Surrogate-model predictions

Si, Fe_Si bound to a nearest-neighbour Si vacancy carrying total charge -1, diamond-cubic by ML-estimated r2SCAN -> long-range migration barrier 1.37 eV
orthorhombic YF3, +2 state of F-site Se with an adjacent F vacancy by ML-estimated HSE06 -> migration enthalpy 1.48 eV
rhombohedral LiTaO$_{3}$, interstitial vanadium diffusion, charge state +3 by ML-predicted DFT-r2SCAN -> migration barrier 2.17 eV
3C-SiC, vacancy-assisted Bi on C sites (with V_C) in charge state 0 by estimated r2SCAN -> migration barrier 5.89 eV